Within ML-r2SCAN+U, Ni(HSO₄)₂ [P2₁/c] is found to have an isochoric specific heat at 298 K of 0.740 J/(g K).

Within ML-r²SCAN, BaAuIn₂Nb [I4mm] is found to have an interband ε2 (3 eV) of 12.1.